Estimated by a model fitted to DFT

surrogate HSE gives C_La–Hf_La in A-La₂O₃ a pairing energy for (C_La–Hf_La)•• formed from C_La• + Hf_La• (isolated defects minus complex) of 0.64 eV.